ML estimates for possibly hypothetical materials (not simulated directly):

When trigonal Zn5MgCaO7 (space group No. 156) is calculated with ML-r2SCAN, the hole density of states mass is 4.5 m_e.

We ran ML-r2SCAN on monoclinic HfIn2Na2O6 (space group No. 12) and found that its hole density of states mass is 8.9 m_e.

When monoclinic Be2H8Cl3CuSi (space group No. 15) is calculated with ML-r²SCAN+rVV10, the hole density of states mass is 7.8 m_e.

When monoclinic GaIn2Ag3S6 (space group No. 5) is calculated with ML-r²SCAN+rVV10, the hole density of states mass is 1.31 m_e.